Surrogate-model predictions

wurtzite AlN in P63mc, C interstitial paired with interstitial H
functional: ML-predicted HSE06
fixed-charge binding energy (q = +3): -0.37 eV

tetragonal GeO2, Na on Ge's site next to a vacancy of Ge
functional: surrogate HSE06
binding energy (attraction positive) for Na_Ge(-2) + v_Ge(0) → Na_Ge–v_Ge(-2): 1.81 eV

cuprite Cu2O, extra Ni atom between lattice sites adjacent to the O monovacancy
functional: ML-predicted HSE06
remark: shallow levels aren't counted
transition level for +2/+1 relative to the VBM: 0.27 eV

anatase TiO2 in I41/amd, O vacancy beside S at an O site
functional: ML-estimated HSE06
association energy for S_O(+6) + v_O(+2) → S_O–v_O(+8): -0.49 eV

MgO in Fm-3m, Ga_Mg substitution next to Sc on the Mg site
functional: ML-predicted HSE06
fixed-charge binding energy (q = +2): -0.41 eV

B3 AlAs, nearest-neighbor pair of W on the Al site and substitutional B on the Al sublattice
functional: ML-estimated HSE06
complex binding energy, B_Al(0) + W_Al(-1) → B_Al–W_Al(-1): 0.13 eV

4H-SiC, Cl substituting for Si directly beside one Na atom in an interstitial position
functional: ML-estimated HSE06
remark: shallow levels aren't counted
ε(+4/+3) referenced to the valence band edge: 0.17 eV

wurtzite GaN in P63mc, nearest-neighbor pair of a Mn atom occupying a Ga site and a Mn_Ga substitution
functional: estimated HSE06
binding energy evaluated at the conduction band's bottom: -0.23 eV

diamond cubic Si in Fd-3m, single Si interstitial as a nearest neighbour of the Cr interstitial
functional: estimated HSE06
binding energy for E_F pinned at mid-gap: 1.54 eV

rhombohedral LiTaO3, As(i) [+3]
functional: ML-r2SCAN
migration barrier: 2.15 eV

ZrO2 in P42/nmc, Cl_O + V_O complex, q = +1, tetragonal
functional: ML-estimated HSE06
energy barrier for diffusion (excluding formation): 2.67 eV

θ-Al2O3, Si_O-Y_Al pair
functional: ML-predicted HSE06
remark: shallow levels aren't counted
+2/+1 ionization level above the VBM: 2.74 eV

zinc-blende GaAs, C on the As sublattice paired with interstitial H at nearest-neighbour distance
functional: ML-HSE06
pair binding energy for a Fermi level at the valence band's top: 1.36 eV

ceria (CeO2) in Fm-3m, nearest-neighbour configuration of the O vacancy and Fe at a site normally held by Ce
functional: surrogate HSE06
binding energy associated with Fe_Ce(-2) + v_O(+2) → Fe_Ce–v_O(0): 1.26 eV

hexagonal La2O3, nearest-neighbor pair of interstitial H and substitutional S on the O sublattice
functional: estimated HSE06
binding energy with pair and constituents neutral: 0.45 eV

rutile SnO2, N on the O sublattice next to the Mg-on-Sn substitution
functional: estimated HSE06
remark: shallow levels aren't counted
ε(+4/+3) above the valence band maximum: 0.62 eV

bulk 2H-WS2, Ga on S's site next to Nb on W's site
functional: ML-predicted HSE06
pair binding energy at total charge +1: 0.77 eV

zinc-blende GaP, nearest-neighbor pair of the P vacancy and a Lu_Ga substitution
functional: ML-HSE06
pair binding energy for a Fermi level at the conduction band's bottom: 0.99 eV

polar orthorhombic HfO2, Nb atom occupying a Hf site next to Ti substituting for Hf
functional: ML-estimated HSE06
binding energy with the Fermi level at the host's own trapped hole's level: -0.06 eV

bixbyite In2O3 in Ia-3, Se substituting for O in the first coordination shell of the Fe interstitial
functional: surrogate HSE06
remark: shallow levels aren't counted
energy of the +8/+5 transition below the conduction band bottom: 2.51 eV

InGaZnO4 in P2/m, Sn substituting for Zn immediately neighbouring Al occupying one In site, an ordered alloy
functional: ML-HSE06
neutral binding energy: 0.06 eV

zircon, ZrSiO4, In substituting for Si directly beside the Lu_Si substitutional defect
functional: ML-HSE06
remark: shallow levels aren't counted
transition level for +1/0 relative to the VBM: 0.44 eV

zinc-blende CdTe in F-43m, nearest-neighbour pair of one Mg atom in place of a host Cd atom and the O interstitial
functional: ML-HSE06
reaction energy gain for Mg_Cd(0) + O_i(0) → Mg_Cd–O_i(0): 0.3 eV

InP in F-43m, I hopping via vacancies, zinc-blende, on P's site, paired with a vacancy of P, charge +3
functional: ML-HSE06
migration barrier: 2.52 eV